Estimates for ideal, clean interfaces

With ML-estimated r²SCAN+rVV10, we obtain for LiF(001) covered by Pb(111) (remark: this method failed a lab check: a work of adhesion's change between two substrates) a work of separation of 0.25 J m-2.
With ML-estimated r²SCAN+rVV10, we obtain for AlInAs2(100) [zincblende (110)] with an Ir3Ge7(110) overlayer (remark: this method failed a lab check: work of separation) a work of separation of 1.8 J m-2.
With ML-estimated r²SCAN+rVV10, we obtain for Al(111) with a Mo2N(001) overlayer a work of separation of 2.68 J m-2.
With ML-estimated r²SCAN+rVV10, we obtain for TiAl(101) on TaN(11−20) (ε-TaN structure) (remark: this method has passed no lab check, and failed one on pairs that react) a work of separation of 3.06 J m-2.
Calculations on Zn(0001) on LaScO3(001) (orthorhombic perovskite structure) with ML-estimated r²SCAN+rVV10 (remark: this method failed a lab check: a work of adhesion's change between two substrates) yield a work of separation of 0.87 J m-2.
Calculations on Ca-terminated CaTiO3(010) covered by Pt(001) with ML-estimated r²SCAN+rVV10 (remark: this method failed a lab check: a work of adhesion's change between two substrates) yield a work of separation of 1.28 J m-2.
With ML-estimated r²SCAN+rVV10, we obtain for monoclinic HfO2(10-1) with a LaSeF(10-10) overlayer a work of separation of 0.89 J m-2.
With ML-estimated r²SCAN+rVV10, we obtain for P4/mmm FeNi(101) on Pm-3m RuAl(111) a work of separation of 4.24 J m-2.
With ML-estimated r²SCAN+rVV10, we obtain for YPO4(110) with a NbO(100) overlayer (remark: this method failed a lab check: work of separation) a work of separation of 1.38 J m-2.
With ML-estimated r²SCAN+rVV10, we obtain for I41md TaP(101) on Pmmn Ag3Sn(100) a work of separation of 2.07 J m-2.
With ML-estimated r²SCAN+rVV10, we obtain for SnTe(100) with a SrBi2O4(100) overlayer a work of separation of 0.31 J m-2.
With ML-estimated r²SCAN+rVV10, we obtain for TiAl(001) with a ZrGe2(021) overlayer a work of separation of 3.64 J m-2.
With ML-estimated r²SCAN+rVV10, we obtain for Na2Te(110) with a TiB(001) overlayer (remark: this method failed a lab check: work of separation) a work of separation of 1.21 J m-2.
Calculations on LaOBr(001) covered by Zn(0001) with ML-estimated r²SCAN+rVV10 (remark: this method failed a lab check: a work of adhesion's change between two substrates) yield a work of separation of 0.27 J m-2.
Calculations on VB(010) with a LuS(100) overlayer with ML-estimated r²SCAN+rVV10 yield a work of separation of 2.37 J m-2.
With ML-estimated r²SCAN+rVV10, we obtain for CaO(100) with a HfSiS(001) overlayer (remark: this method failed a lab check: work of separation) a work of separation of 0.63 J m-2.